formula & theory & remark & work of adhesion [J m-2] \\
\hline
bilayer HgCdAsBr & ML-r²SCAN+rVV10 & this method failed a lab check & 0.356 \\
InTe (2L) & ML-r²SCAN+rVV10 & this method failed a lab check & 0.229 \\
MnBi$_2$Te$_4$ (2L) & ML-r²SCAN+rVV10 & this method failed a lab check & 0.301 \\
bilayer Co(OH)2 & ML-r²SCAN+rVV10 & this method failed a lab check & 0.621 \\